ML-r2SCAN gives BaSrY4O8 in P-6 (at 300 K) an isotopically pure κph of 4.0 W/m-K.

ML-r2SCAN+U gives Nd2CoHfO6 in P-1 (at 300 K) an isotopically pure κph of 3.7 W/m-K.

ML-r2SCAN gives a (131)-oriented Cu3Zn2Al surface in Cmmm an electron work function of 4.77 eV.

ML-r2SCAN with HSE06 band edges gives BAs(110) with an Au2Bi overlayer (remark: this method failed a lab check) an n-type barrier height of 1.46 eV.

ML-r2SCAN predicts that Ca2LuBiO6 in P21/c has an isotopically pure average lattice thermal conductivity at room temperature (r2SCAN, BTE) of 3.13 W/m-K.

ML-r2SCAN+U predicts that the (110) surface of ZnSn2F6 in P21/c (from the bulk band edges) has an ionization potential of 7.06 eV.

ML-r2SCAN gives Cs6FeNi4Sn3Au6 in I4/mmm a bare plasma frequency ωpl of 1.92 eV.

ML-r2SCAN and HSE06 predicts that CsVP2S7 in C2 has an optical permittivity ε_opt of 4.44.